Machine-learning estimates, not calculations

Calculations on MgPd(100) on a Fe(100) substrate with ML-estimated r2SCAN+rVV10 yield a work of separation of 2.55 J/m².
With ML-estimated r2SCAN+rVV10, we obtain for P42/mnm IrO2(100) on Pm-3m TiRe(111) a work of separation of 5.06 J/m².
With ML-estimated r2SCAN+rVV10, we obtain for Be(10-10) on a Pb(100) substrate a work of separation of 1.39 J/m².
Calculations on MgPd(111) on a KO(110) substrate with ML-estimated r2SCAN+rVV10 (remark: this method failed a lab check: work of separation) yield a work of separation of 0.86 J/m².
With ML-estimated r2SCAN+rVV10, we obtain for HoRh(100) on an AlGaN2(100) [wurtzite (11-20)] substrate (remark: this method failed a lab check: work of separation) a work of separation of 2.78 J/m².
Calculations on Al(100) on a Pa(101) substrate with ML-estimated r2SCAN+rVV10 yield a work of separation of 2.8 J/m².
With ML-estimated r2SCAN+rVV10, we obtain for La(001)/Ta2C(01−11) (remark: this method has passed no lab check, and failed one on pairs that react) a work of separation of 2.55 J/m².
With ML-estimated r2SCAN+rVV10, we obtain for I4/mmm Y2BiO2(001) on P-3m1 AgScSe2(10-14) (remark: this method failed a lab check: work of separation) a work of separation of 2.14 J/m².
Calculations on I-42m Cu2CdGeTe4(110) on Immm CsS(101) with ML-estimated r2SCAN+rVV10 yield a work of separation of 0.57 J/m².
Calculations on SrRuO3(010) on a SrPd5(10-10) substrate with ML-estimated r2SCAN+rVV10 yield a work of separation of 2.11 J/m².
With ML-estimated r2SCAN+rVV10, we obtain for F-43m AlP(110) on Cmcm Ca3VN3(001) a work of separation of 1.56 J/m².
Calculations on CaBr2(010) on an AgInO2(01-12) substrate with ML-estimated r2SCAN+rVV10 yield a work of separation of 0.87 J/m².